ML estimates for materials that may not exist (not simulated directly).

Within ML-r2SCAN, monoclinic C12H8O2S [P21, No. 4] (at 300 K) is found to have a tunnelling percent of conductivity of 20.0.
cubic YAuPb [F-43m, No. 216] (at 300 K) was studied in ML-r2SCAN, where its tunnelling percent of conductivity equals 1.2.
Within ML-r²SCAN+rVV10, Ag2Al2TeSe3 [C2] (at 300 K) is found to have a tunnelling percent of conductivity of 18.5.
Within ML-r²SCAN+U, monoclinic ZnMnF4 [Cc, No. 9] (at 300 K) is found to have a tunnelling percent of conductivity of 17.1.
Within ML-r²SCAN+rVV10, monoclinic SrY2Se4 [P2/m, No. 10] (at 300 K) is found to have a tunnelling percent of conductivity of 3.0.
Na6Ca4Ni3Pb6O22 [Cm] (at 300 K) was studied in ML-r²SCAN+U, where its tunnelling percent of conductivity equals 14.4.
monoclinic Na5InSe4 [P21/m, No. 11] (at 300 K) was studied in ML-r2SCAN, where its tunnelling percent of conductivity equals 37.2.
Within ML-r2SCAN, rhombohedral Ba2Cd2P2CO11 [R-3, No. 148] (at 300 K) is found to have a tunnelling percent of conductivity of 21.6.
DyCrTeO6 [P-31c] (at 300 K) was studied in ML-r²SCAN+U, where its tunnelling percent of conductivity equals 2.5.
Within ML-r²SCAN+U, Mg2FeMnO6 [R3] (at 300 K) is found to have a tunnelling percent of conductivity of 3.3.
cubic Ca3TeN [Pm-3m, No. 221] (at 300 K) was studied in ML-r2SCAN, where its tunnelling percent of conductivity equals 4.3.
rhombohedral Zn3BiAlO6 [R3m, No. 160] (at 300 K) was studied in ML-r2SCAN, where its tunnelling percent of conductivity equals 3.6.
trigonal Sr4Mo2O9 [P-3m1, No. 164] (at 300 K) was studied in ML-r2SCAN, where its tunnelling percent of conductivity equals 32.0.
Within ML-r2SCAN, Th2ZnCd7FeTe13 [P21/m] (at 300 K) is found to have a tunnelling percent of conductivity of 27.1.
rhombohedral GaFeF6 [R-3, No. 148] (at 300 K) was studied in ML-r2SCAN, where its tunnelling percent of conductivity equals 5.3.
Within ML-r2SCAN, monoclinic CuRhSnS4 [Cm, No. 8] (at 300 K) is found to have a tunnelling percent of conductivity of 1.7.
cubic ordered Mg0.125Cd0.875O [Fm-3m, No. 225] (at 300 K) was studied in ML-r²SCAN+U, where its tunnelling percent of conductivity equals 9.9.
tetragonal Cd4NiS5 [I-4m2, No. 119] (at 300 K) was studied in ML-r2SCAN, where its tunnelling percent of conductivity equals 1.6.
tetragonal YTaO4 (yttrium orthotantalate) [I41/amd, No. 141] (at 300 K) was studied in ML-r2SCAN, where its tunnelling percent of conductivity equals 5.4.
monoclinic Na2AgH4 [P21/c, No. 14] (at 300 K) was studied in ML-r2SCAN, where its tunnelling percent of conductivity equals 25.8.
Within ML-r²SCAN+rVV10, orthorhombic K2PdO2 [Immm, No. 71] (at 300 K) is found to have a tunnelling percent of conductivity of 2.2.
monoclinic Li4MoO5 [C2/c, No. 15] (at 300 K) was studied in ML-r²SCAN+U, where its tunnelling percent of conductivity equals 24.2.
Within ML-r2SCAN, orthorhombic Rb3Sm4TlF16 [Pnma, No. 62] (at 300 K) is found to have a tunnelling percent of conductivity of 36.7.
monoclinic Nd2W3O12 (neodymium(III) tungstate) [C2/c, No. 15] (at 300 K) was studied in ML-r2SCAN, where its tunnelling percent of conductivity equals 20.9.
tetragonal Cu4TiS4 [I-42m, No. 121] (at 300 K) was studied in ML-r2SCAN, where its tunnelling percent of conductivity equals 4.4.
orthorhombic Sr(N3)2 (strontium diazide) [Fddd, No. 70] (at 300 K) was studied in ML-r2SCAN, where its tunnelling percent of conductivity equals 24.2.
monoclinic Lu2Sc2Ag2Se3S4 [C2, No. 5] (at 300 K) was studied in ML-r²SCAN+rVV10, where its tunnelling percent of conductivity equals 22.4.
monoclinic CuHfF6 [P2/c, No. 13] (at 300 K) was studied in ML-r²SCAN+U, where its tunnelling percent of conductivity equals 20.2.
Within ML-r2SCAN, rhombohedral Ba4PbO6 [R-3c, No. 167] (at 300 K) is found to have a tunnelling percent of conductivity of 17.8.
Rb2LiNbO4 [P-1] (at 300 K) was studied in ML-r²SCAN+rVV10, where its tunnelling percent of conductivity equals 35.5.
Within ML-r2SCAN, ZnBe3WN4 [R3m] (at 300 K) is found to have a tunnelling percent of conductivity of 0.4.
Within ML-r²SCAN+rVV10, monoclinic KScSiSe4 [P21, No. 4] (at 300 K) is found to have a tunnelling percent of conductivity of 15.8.